Rough figures, taken from calculations and perturbed at random

corundum (Al2O3), nearest-neighbour configuration of Si substituting for Al and Cl at a site normally held by O by approximate HSE06 → complex binding energy with E_F at the valence band's top -0.46 eV
3C-SiC in F-43m, one H atom in an interstitial position and the C monovacancy on neighbouring sites by approximate HSE06 → complex binding energy with E_F at the conduction band's bottom 1.87 eV
C in Fd-3m, H_i-H_i pair by approximate HSE06 → binding energy (positive if they attract) (Fermi level at the valence band's top) -0.55 eV
wurtzite AlN in P63mc, first-neighbour pair formed by one S atom in place of a host N atom and Zr occupying one Al site by approximate HSE06 → binding energy (positive if they attract) (S_N(+1) + Zr_Al(+1) → S_N–Zr_Al(+2)) -0.82 eV
zinc-blende GaAs in F-43m, Si-on-As substitution in the first coordination shell of Si substituting for As by approximate HSE06 → binding energy (positive if they attract) (between neutral defects) 0.18 eV
wurtzite GaN in P63mc, Ge substituting for Ga next to Li on the Ga site by approximate HSE06 → complex binding energy with E_F at the conduction band's bottom 1.14 eV
beta-Ga2O3 in C2/m, C_O-Zn_Ga pair by approximate HSE06 → energy lowering upon pairing, C_O(0) + Zn_Ga(-1) → C_O–Zn_Ga(-1) -0.82 eV
alpha-quartz SiO2, Ge in place of one Si atom paired with interstitial Li by approximate HSE06 → neutral-state association energy 1.84 eV
monoclinic ZrO2, C_O-Ca_Zr complex by approximate HSE06 (remark: the host may rearrange around Ca_Zr(0)) → binding energy of the neutral pair 4.72 eV
diamond cubic Si, first-neighbour pair formed by a single Se atom replacing Si and the Au-on-Si substitution by approximate HSE06 → energy gain upon Au_Si(-1) + Se_Si(0) → Au_Si–Se_Si(-1) 1.76 eV
monoclinic HfO2, Ba on Hf's site next to interstitial Cu by approximate HSE06 → binding energy with the Fermi level at the conduction band's bottom 0.26 eV
HfSiO4 in I41/amd, Si_Hf-V_O complex by approximate HSE06 → binding energy (positive if they attract) (Si_Hf(0) + v_O(+2) → Si_Hf–v_O(+2)) 1.37 eV
Hf0.5Zr0.5O2 in hafnia's polar orthorhombic form, with Hf and Zr in alternate (001) planes, Y substituting for Hf as a nearest neighbour of one C atom in place of a host O atom by approximate HSE06 → pair binding energy at total charge +1 0.19 eV